potassium fluoride (100) on a KHgF3 (110) substrate was studied in ML-r2SCAN+rVV10 with HSE06 band edges, where its hole barrier from KF into KHgF3 equals -1.9 eV.

Within ML-r2SCAN+rVV10 with HSE06 band edges, zinc selenide (110) on a zinc telluride (110) substrate is found to have a hole barrier from ZnSe into ZnTe of -0.8 eV.

indium arsenide (110) on a copper gallium sulfide (101) substrate was studied in ML-r2SCAN+rVV10 with HSE06 band edges, where its hole barrier from InAs into CuGaS2 equals 0.4 eV.

scandium fluoride (110) on a copper indium diselenide (101) substrate was studied in ML-r2SCAN+rVV10 with HSE06 band edges, where its hole barrier from ScF3 into CuInSe2 equals -5.8 eV.

Within ML-r2SCAN+rVV10 with HSE06 band edges, t-ZrO2 (001) on a zinc tin phosphide (110) substrate is found to have a hole barrier from ZrO2 into ZnSnP2 of -3.5 eV.

Within ML-r2SCAN+rVV10 with HSE06 band edges, tin tungstate (010) on a CdZnTe2 (112) [zincblende (110)] substrate is found to have a hole barrier from SnWO4 into CdZnTe2 of -0.7 eV.

Within ML-r2SCAN+rVV10 with HSE06 band edges, barium magnesium niobate (0001) on a cadmium diphosphide (010) substrate is found to have a hole barrier from Ba3MgNb2O9 into CdP2 of -2.1 eV.

Pnma MoO3(100) on P42/nmc ZrO2(001) was studied in ML-r2SCAN+rVV10 with HSE06 band edges, where its hole barrier from MoO3 into ZrO2 equals -1.2 eV.